Calculated results with some random noise added

1. GaAs, silicon–selenium defect pair (Si_As–Se_As): approximate HSE binding energy for Se_As⁺¹ + Si_As⁻¹ -> (Se_As-Si_As)⁰ (positive = bound) 0.3 eV
2. alpha-quartz SiO2, tin–carbon defect pair (Sn_Si–C_O): approximate HSE (remark: C_O–Sn_Si(-2) has rearranged away from the named sites) (-1/-2) charge transition level above the VBM 5.75 eV
3. α-Al2O3 (R-3c), lanthanum–gallium defect pair (La_Al–Ga_Al): approximate HSE (0/-2) charge transition level above the VBM 7.01 eV
4. tetragonal SrTiO3 (I4/mcm), Mg on Ti's site next to Mg on Ti's site: approximate HSE (remark: sensitive to the host's soft mode; the perfect host can distort, which the reference lacks; the host may rearrange around Mg_Ti–Mg_Ti(0); the host may rearrange around Mg_Ti(0)) binding energy for Fermi level at the host's own trapped hole's level (positive = bound) 0.04 eV
5. BN (F-43m), magnesium–carbon defect pair (Mg_B–C_B): approximate HSE (+1/0) charge transition level above the VBM 0.08 eV
6. GaN, oxygen–manganese defect pair (O_N–Mn_Ga): approximate HSE (+2/+1) charge transition level below the CBM 2.91 eV
7. AlN (P63mc), Hf migration by the interstitial mechanism, wurtzite, charge +4: approximate r²SCAN (remark: In r2SCAN a form with the displaced host atom further from the guest, or the host further rearranged, lies up to 0.6 eV below the lowest compact form) (0 0 1) in-plane migration barrier 1.76 eV
8. rutile GeO2 (P4_2/mnm), gallium–aluminum defect pair (Ga_Ge–Al_Ge): approximate HSE binding energy for neutral defects (positive = bound) 0.42 eV
9. monoclinic ZrO2 (P21/c), interstitial H next to interstitial O: approximate HSE (-1/-3) charge transition level above the VBM 4.44 eV
10. Si2N2O (Cmc2_1), vacancy–aluminum defect pair (Va_O–Al_Si): approximate HSE binding energy for neutral defects (positive = bound) 2.03 eV
11. 4H-SiC, fluorine–oxygen defect pair (F_i–O_C): approximate HSE binding energy for EF at midgap (positive = bound) 3.06 eV
12. beta-Si3N4, silicon–germanium defect pair (Si_N–Ge_Si): approximate HSE (remark: some electrons of Ge_Si–Si_N(-3) may be the host's own; Ge_Si–Si_N can rearrange into a lower defect) binding energy for EF at the CBM (positive = bound) 0.99 eV
13. hcp Ti, diffusion of the Cr_Ti-Va_Ti complex: approximate r²SCAN (0 0 1) in-plane migration barrier 0.53 eV
14. Si, silicon–aluminum defect pair (Si_i–Al_Si): approximate HSE (remark: Al_Si–Si_i(+2) has rearranged away from the named sites) binding energy for Al_Si⁻¹ + Si_i⁺² + h⁺ -> (Al_Si-Si_i)⁺² (positive = bound) 2.07 eV
15. monoclinic HfO2 (P21/c), Lu on Hf's site next to Ta on Hf's site: approximate HSE binding energy for Lu_Hf⁻¹ + Ta_Hf⁻¹ -> (Lu_Hf-Ta_Hf)⁻² (positive = bound) -0.31 eV
16. bixbyite In2O3 (Ia-3), zirconium–zinc defect pair (Zr_In–Zn_In): approximate HSE binding energy for EF at midgap (positive = bound) 0.56 eV